(110)-oriented orthorhombic Ti₆O₂N surface (Pnnm); ML-PBEsol; γ_surf 2.41 J/m2
cubic NbGaBa₂O₆ (Fm3̄m), H interstitial (Hᵢ); ML-HSE06 (remark: further charges may be stable); trap level Et − Ev (+/0) 3.99 eV
Sr0.5Pb0.5Sn0.75Ti0.25O3/NaNbO3 on PbSn0.75Ti0.25O3(001); an ML model of a dielectric-dependent hybrid with spin–orbit coupling (remark: this method failed a lab check); valence band discontinuity ΔEv (positive if higher in Sr₀.₅Pb₀.₅Sn₀.₇₅Ti₀.₂₅O₃) 0.47 eV
PtTi3O8 (P-1); ML-r2SCAN (remark: without LO-TO splitting); top zone-centre optical mode 799 1/cm
(101̄4)-oriented rhombohedral Mo₄Ti₁₂Sc₂B₄C₁₇ surface (R3̄m); ML-r2SCAN; work function φ 3.95 eV
NiAl(110) on MgSiN₂(010); ML-r2SCAN+rVV10 with HSE06 band edges; electron injection barrier 2.91 eV
triclinic V₂CuO₆ (P1̄), single Cu ↔ V site swap, charge: 0; ML-r2SCAN+U; energy cost of swapping two nearby atoms 2.40 eV
amorphous 55Ta₂O₅-45Y₂O₃ (mol%); ML-r2SCAN+rVV10 (remark: a learned potential made the glass); formation energy -3.42 eV per atom
monoclinic Sr₂Na₃SbO₆ (C2/m); ML-GW (G₀W₀@r2SCAN); predicted electronic band gap 5.04 eV
V2NiSi (P21/m); ML-r2SCAN; room-temperature resistivity 57 uOhm cm
monoclinic Zn₃Pt₂Mg₂ (C2/m); ML-r2SCAN; ωp 6.13 eV
As₂O₅(100) [P2₁2₁2₁]/FeNi₃(110) [Pm3̄m] interface; ML-r2SCAN+rVV10 (remark: this method failed a lab check); work per unit area to separate the interface into two free surfaces 2.84 J/m2
Ca3ZnO4 (R-3m); ML-r2SCAN; low-frequency dielectric constant 24.6
orthorhombic Ni₃GaIn₈Ti₄ (Fmmm); ML-r2SCAN; room-temperature resistivity 61 uOhm cm
MgAl2O4 (Pnma), Al on O's site, in the growth that favours it most; ML-r2SCAN with HSE06 band edges (remark: further charges may be stable); formation energy (EF = Eg/2) 5.20 eV
orthorhombic AlPH₄Cl₄ (Pnma); ML-r2SCAN+rVV10; effective mass (holes) 5.6 m₀